Surrogate-model predictions

{"compound": "AuSn (10-11) on top of Ag (110)", "method": "ML-estimated r2SCAN+rVV10", "interface separation energy [J m-2]": 1.89}
{"compound": "Pm-3m TbMg(111) on Pm-3m NbIr3(111)", "method": "ML-estimated r2SCAN+rVV10", "interface separation energy [J m-2]": 3.68}
{"compound": "Ba3In2O6 (001) on top of SnF3 (100)", "method": "ML-estimated r2SCAN+rVV10", "interface separation energy [J m-2]": 1.34}
{"compound": "Fm-3m Pd(100) on P63/mmc Ru(10-11)", "method": "ML-estimated r2SCAN+rVV10", "interface separation energy [J m-2]": 4.71}
{"compound": "TiO2 (101) [P42/mnm] on top of CuAlTe2 (110)", "method": "ML-estimated r2SCAN+rVV10", "interface separation energy [J m-2]": 0.62}
{"compound": "Cmcm NiB(110) on P4/nmm LaCuOS(102)", "method": "ML-estimated r2SCAN+rVV10", "remark": "this method failed a lab check: work of separation", "interface separation energy [J m-2]": 1.4}
{"compound": "Nb3S4 (10-10) on top of NbRh3 (110)", "method": "ML-estimated r2SCAN+rVV10", "interface separation energy [J m-2]": 2.47}
{"compound": "LiPb (11-20) on top of Ti2C (110)", "method": "ML-estimated r2SCAN+rVV10", "interface separation energy [J m-2]": 2.61}
{"compound": "Al (100) on top of La2TiO5 (100)", "method": "ML-estimated r2SCAN+rVV10", "remark": "this method failed a lab check: work of separation", "interface separation energy [J m-2]": 1.41}
{"compound": "Co (0001)/PbF2 (111) (fluorite structure)", "method": "ML-estimated r2SCAN+rVV10", "remark": "this method failed a lab check: a work of adhesion's change between two substrates", "work of interfacial separation per unit area [J m-2]": 0.79}
{"compound": "R-3m RbErS2(10-14) on P4mm BaTiO3(210)", "method": "ML-estimated r2SCAN+rVV10", "interface separation energy [J m-2]": 1.43}
{"compound": "Fe3C (010) on top of rhombohedral Ga2O3 (10-11)", "method": "ML-estimated r2SCAN+rVV10", "remark": "this method failed a lab check: work of separation", "interface separation energy [J m-2]": 2.87}
{"compound": "I4/mmm Sr3Ti2O7(001) on P4mm BaTiO3(100)", "method": "ML-estimated r2SCAN+rVV10", "interface separation energy [J m-2]": 2.97}
{"compound": "Bi (01-12) on top of NbRh3 (111)", "method": "ML-estimated r2SCAN+rVV10", "interface separation energy [J m-2]": 2.68}
{"compound": "I4/mmm NbGa3(101) on Pna21 BeSiN2(100)", "method": "ML-estimated r2SCAN+rVV10", "remark": "this method failed a lab check: work of separation", "interface separation energy [J m-2]": 2.06}
{"compound": "YGe (001) on top of TiB (101)", "method": "ML-estimated r2SCAN+rVV10", "interface separation energy [J m-2]": 2.64}
{"compound": "P63/mmc AlTi4N3(0001) on Pbca HfO2(010)", "method": "ML-estimated r2SCAN+rVV10", "remark": "this method failed a lab check: work of separation", "interface separation energy [J m-2]": 3.3}
{"compound": "Pm-3m ThRh3(111) on Pnma SrIn2O4(100)", "method": "ML-estimated r2SCAN+rVV10", "remark": "this method failed a lab check: work of separation", "interface separation energy [J m-2]": 2.59}
{"compound": "Sr (10-10) on top of V5Si3 (110)", "method": "ML-estimated r2SCAN+rVV10", "interface separation energy [J m-2]": 2.14}
{"compound": "FeSe2 (010) on top of Sr4P2O (001)", "method": "ML-estimated r2SCAN+rVV10", "interface separation energy [J m-2]": 0.91}
{"compound": "Fm-3m RbH(100) on Pnma CaTiO3(010)", "method": "ML-estimated r2SCAN+rVV10", "interface separation energy [J m-2]": 0.73}
{"compound": "Ti2O (0001) on top of Ba3Nb2O8 (0001)", "method": "ML-estimated r2SCAN+rVV10", "remark": "this method failed a lab check: work of separation", "interface separation energy [J m-2]": 0.49}
{"compound": "Pb (100) on top of LuIr2 (100)", "method": "ML-estimated r2SCAN+rVV10", "interface separation energy [J m-2]": 2.22}
{"compound": "TaB2 (10-12) on top of TiAl (001)", "method": "ML-estimated r2SCAN+rVV10", "interface separation energy [J m-2]": 5.54}
{"compound": "Im-3m Na(100) on R-3c AlF3(11-20)", "method": "ML-estimated r2SCAN+rVV10", "remark": "this method failed a lab check: work of separation", "interface separation energy [J m-2]": 0.71}
{"compound": "Pt (110) on top of Ba2ZnAs2 (010)", "method": "ML-estimated r2SCAN+rVV10", "remark": "this method failed a lab check: work of separation", "interface separation energy [J m-2]": 2.21}
{"compound": "K2PdCl6 (111) on top of CaF2 (111)", "method": "ML-estimated r2SCAN+rVV10", "interface separation energy [J m-2]": 0.35}
{"compound": "TmTl (110) on top of V6Si5 (011)", "method": "ML-estimated r2SCAN+rVV10", "interface separation energy [J m-2]": 2.47}
{"compound": "Fd-3m LaPt2(110) on P-4m2 CdZnTe2(100) [zincblende (110)]", "method": "ML-estimated r2SCAN+rVV10", "remark": "this method failed a lab check: work of separation", "interface separation energy [J m-2]": 1.22}
{"compound": "P63/mcm Sc5Ge3(0001) on P63/mmc Ti(0001)", "method": "ML-estimated r2SCAN+rVV10", "interface separation energy [J m-2]": 3.42}
{"compound": "Sc2Te3 (001) on top of TiNiSn (110)", "method": "ML-estimated r2SCAN+rVV10", "interface separation energy [J m-2]": 2.02}
{"compound": "I4/mcm Pt3Ge(112) on Pm-3m NdCd(100)", "method": "ML-estimated r2SCAN+rVV10", "interface separation energy [J m-2]": 4.19}